Estimated by a model fitted to DFT

crystal	method	remark	work of separation [J/m²]
zirconium dodecaboride (100)/tantalum(100) interface	ML-r²SCAN+rVV10	-	5.49
niobium(111)/indium phosphide (110) interface	ML-r²SCAN+rVV10	this method failed a lab check: work of separation	3.18
hexagonal niobium nitride (10-10)/zinc aluminate (100) interface	ML-r²SCAN+rVV10	this method failed a lab check: work of separation	1.49
Ti2AlC(0001)/hafnium monosilicide (210) interface	ML-r²SCAN+rVV10	-	3.74